- CeSc3H4Se3SO20 [Pmm2]: ML-r2SCAN+U centroid of the phonon DOS 572 cm⁻¹
- Li4BeSn7H28F6 [C2/c]: ML-r2SCAN meta-GGA centroid of the phonon DOS 757 cm⁻¹
- Nb3Rh3O11 [Pn-3]: ML-r2SCAN meta-GGA centroid of the phonon DOS 380 cm⁻¹
- cubic Ca3Pd2O7 [Fm-3m]: ML-r2SCAN+U centroid of the phonon DOS 347 cm⁻¹
- triclinic CsKCaBr2Cl2 [P-1]: ML-r2SCAN+rVV10 centroid of the phonon DOS 111 cm⁻¹
- monoclinic NbAg2Sb3O11 [P2_1]: ML-r2SCAN meta-GGA centroid of the phonon DOS 354 cm⁻¹
- tetragonal HgBeS2 [I-42d]: ML-r2SCAN+rVV10 centroid of the phonon DOS 267 cm⁻¹
- HgSrS2 [R3m]: ML-r2SCAN+rVV10 centroid of the phonon DOS 148 cm⁻¹
- hexagonal DyZnBIr2 [P6_3/mmc]: ML-r2SCAN meta-GGA centroid of the phonon DOS 209 cm⁻¹
- Ca4V4As3PO24 [P312]: ML-r2SCAN meta-GGA centroid of the phonon DOS 422 cm⁻¹
- cubic TaMnFeGe [F-43m]: ML-r2SCAN meta-GGA centroid of the phonon DOS 221 cm⁻¹
- BiInO3 [P21/c]: ML-r2SCAN meta-GGA centroid of the phonon DOS 281 cm⁻¹
- CsS [R3m]: ML-r2SCAN+rVV10 centroid of the phonon DOS 117 cm⁻¹
- monoclinic BiOsO4 [C2/c]: ML-r2SCAN meta-GGA centroid of the phonon DOS 340 cm⁻¹
- monoclinic C2H6OS [P2_1/c]: ML-r2SCAN+rVV10 centroid of the phonon DOS 1122 cm⁻¹
- NiTaAsO6 [P-31c]: ML-r2SCAN+U centroid of the phonon DOS 402 cm⁻¹